Estimated by a model fitted to DFT

{"formula": "rhombohedral LiTaO₃", "case": "interstitial gold (Auᵢ) diffusion, -1 charge state", "xc": "ML-predicted r2SCAN", "migration barrier [eV]": 1.09}
{"formula": "rutile GeO₂", "case": "interstitial hydrogen (Hᵢ) diffusion, -1 charge state", "xc": "ML-predicted HSE06", "migration barrier [eV]": 0.79}
{"formula": "3C-SiC", "case": "migration of the Ta_{Si}–v_{Si} pair, -1 charge state", "xc": "ML-estimated r2SCAN", "migration barrier [eV]": 4.42}
{"formula": "Sc2O3", "sg": "Ia-3", "case": "F migration by the interstitial mechanism, bixbyite, charge -1", "xc": "surrogate r2SCAN", "migration barrier [eV]": 1.57}
{"formula": "monoclinic HfO₂", "case": "interstitial palladium (Pdᵢ) diffusion, +2 charge state", "xc": "surrogate r2SCAN", "migration barrier [eV]": 3.7}
{"formula": "β-Si₃N₄", "case": "interstitial iron (Feᵢ) diffusion, +2 charge state", "xc": "ML-predicted r2SCAN", "migration barrier [eV]": 0.47}
{"formula": "wurtzite BeO", "case": "interstitial germanium (Geᵢ) diffusion, -2 charge state", "xc": "ML-predicted r2SCAN", "migration barrier [eV]": 1.76}
{"formula": "ZnO", "sg": "P63mc", "case": "In migration by the vacancy mechanism, wurtzite, on Zn's site, paired with a vacancy of Zn, charge -1", "xc": "ML-estimated r2SCAN", "migration barrier [eV]": 1.21}